Approximate values from a learned model for materials that may not exist (not calculations).

With ML-r2SCAN+rVV10 with HSE06 band edges, we obtain for a vanadium dopant on an aluminum site in silver copper aluminum telluride (AgCuAl2Te4) [I-4, no. 82] (remark: further charges may be stable) a charge-state transition level (1−/0) referenced to the VBM of 1.27 eV.
With ML-HSE06, we obtain for N on O's site in SnCO3 [Pnma] (remark: further charges may be stable) a charge-state transition level (1−/0) referenced to the VBM of 1.11 eV.
Calculations on V_O in silver zirconium oxide (Ag2Zr4O9) [C2/m, no. 12] with ML-r2SCAN with HSE06 band edges (remark: further charges may be stable) yield a charge-state transition level (1−/0) referenced to the VBM of 2.98 eV.
With ML-r2SCAN+rVV10 with HSE06 band edges, we obtain for V_Cl in C6H14Cl4N4 [Pnnm, no. 58] (remark: further charges may be stable) a charge-state transition level (1−/0) referenced to the VBM of 4.29 eV.
Calculations on Mg on Sc's site in ScTaO4 [P2/c] with ML-r2SCAN with HSE06 band edges (remark: further charges may be stable) yield a charge-state transition level (1−/0) referenced to the VBM of 1.02 eV.
Calculations on C on N's site in BN [F-43m] with ML-HSE06 (remark: further charges may be stable) yield a charge-state transition level (1−/0) referenced to the VBM of 0.99 eV.
Calculations on C on Sb's site in K2AgSb [Cmcm] with ML-HSE06 (remark: further charges may be stable) yield a charge-state transition level (1−/0) referenced to the VBM of 1.41 eV.
With ML-r2SCAN+rVV10 with HSE06 band edges, we obtain for Se_Cl in Pt3H4BN2Cl3 [P-1, no. 2] (remark: further charges may be stable) a charge-state transition level (1−/0) referenced to the VBM of 1.08 eV.
Calculations on Lu_Se in lutetium aluminum zinc selenide (LuAlZnSe4) [Pnnm, no. 58] with ML-r2SCAN with HSE06 band edges (remark: further charges may be stable) yield a charge-state transition level (1−/0) referenced to the VBM of 2.43 eV.
With ML-r2SCAN+rVV10 with HSE06 band edges, we obtain for N_Te in AuLaBaTeSe2 [Cmcm, no. 63] (remark: further charges may be stable) a charge-state transition level (1−/0) referenced to the VBM of 0.06 eV.
With ML-HSE06, we obtain for V_H in HgC2NH8Br3 [Cm, no. 8] (remark: further charges may be stable) a charge-state transition level (1−/0) referenced to the VBM of 2.39 eV.
Calculations on W_As in zinc arsenide (ZnAs2) [P43212, no. 96] with ML-r2SCAN with HSE06 band edges (remark: further charges may be stable) yield a charge-state transition level (1−/0) referenced to the VBM of 1.00 eV.
Calculations on Ga_Ba in GaBa5LiN3F5 [Pnma, no. 62] with ML-r2SCAN with HSE06 band edges (remark: further charges may be stable) yield a charge-state transition level (1−/0) referenced to the VBM of 1.52 eV.
With ML-r2SCAN with HSE06 band edges, we obtain for Sn_i in sodium gallium tin phosphide (NaGaSnP2) [Pc, no. 7] (remark: further charges may be stable) a charge-state transition level (1−/0) referenced to the VBM of 1.11 eV.
Calculations on Cu_i in nickel hydride (NiH2) [P42/mnm, no. 136] with ML-r2SCAN with HSE06 band edges (remark: further charges may be stable) yield a charge-state transition level (1−/0) referenced to the VBM of 1.86 eV.
Calculations on V_K in K2Te3O7 [P-1, no. 2] with ML-HSE06 (remark: further charges may be stable) yield a charge-state transition level (1−/0) referenced to the VBM of 0.63 eV.
With ML-HSE06, we obtain for N_O in strontium calcium oxide (Sr3CaO4) [Cmmm, no. 65] (remark: further charges may be stable) a charge-state transition level (1−/0) referenced to the VBM of 2.49 eV.
Calculations on Te_Ga in Ga2SiTe [I-42d, no. 122] with ML-HSE06 (remark: further charges may be stable) yield a charge-state transition level (1−/0) referenced to the VBM of 0.57 eV.
Calculations on Sb_Se in LaCaSbSe [R3m, no. 160] with ML-HSE06 (remark: further charges may be stable) yield a charge-state transition level (1−/0) referenced to the VBM of 0.00 eV.
With ML-r2SCAN+rVV10 with HSE06 band edges, we obtain for V_N in Ti5H5AgClN3O3 [P21212, no. 18] (remark: further charges may be stable) a charge-state transition level (1−/0) referenced to the VBM of 1.89 eV.
With ML-DD-RSH-CAM, we obtain for V_S in ZnAg2SiTe3S [Cm, no. 8] (remark: further charges may be stable) a charge-state transition level (1−/0) referenced to the VBM of 0.98 eV.
Calculations on Cl_O in calcium lanthanum bismuth oxide (Ca2LaBiO6) [R-3, no. 148] with ML-DD-RSH-CAM (remark: further charges may be stable) yield a charge-state transition level (1−/0) referenced to the VBM of 4.01 eV.
With ML-r2SCAN with HSE06 band edges, we obtain for N_O in NaCaSiO4H [P21, no. 4] (remark: further charges may be stable) a charge-state transition level (1−/0) referenced to the VBM of 2.30 eV.
With ML-HSE06, we obtain for K on Ba's site in BaO5 [I4/m] (remark: further charges may be stable) a charge-state transition level (1−/0) referenced to the VBM of 0.40 eV.
Calculations on O_F in MgBaAsF [P4/nmm, no. 129] with ML-r2SCAN with HSE06 band edges (remark: further charges may be stable) yield a charge-state transition level (1−/0) referenced to the VBM of 0.18 eV.
With ML-r2SCAN+rVV10 with HSE06 band edges, we obtain for Te vacancy in GaGeTe [R-3m] (remark: further charges may be stable) a charge-state transition level (1−/0) referenced to the VBM of 0.41 eV.
Calculations on K_Ba in barium selenide (BaSe) [Fm-3m, no. 225] with ML-r2SCAN+rVV10 with HSE06 band edges (remark: further charges may be stable) yield a charge-state transition level (1−/0) referenced to the VBM of 0.32 eV.
Calculations on Si_i in BeMgSi2P4 [I-42m, no. 121] with ML-HSE06 (remark: further charges may be stable) yield a charge-state transition level (1−/0) referenced to the VBM of 1.73 eV.
With ML-HSE06, we obtain for Al on Sc's site in Ba3Sc4O9 [R-3m] (remark: further charges may be stable) a charge-state transition level (1−/0) referenced to the VBM of 4.71 eV.
With ML-HSE06, we obtain for N_O in praseodymium oxide (Pr2O3) [C2/m, no. 12] (remark: further charges may be stable; 4f levels left out) a charge-state transition level (1−/0) referenced to the VBM of 2.01 eV.
Calculations on N_S in Sr3B2S6 [C2/c, no. 15] with ML-r2SCAN with HSE06 band edges (remark: further charges may be stable) yield a charge-state transition level (1−/0) referenced to the VBM of 1.36 eV.
Calculations on I vacancy in C6H4Ag2I2O5 [P21/c] with ML-HSE06 (remark: further charges may be stable) yield a charge-state transition level (1−/0) referenced to the VBM of 2.09 eV.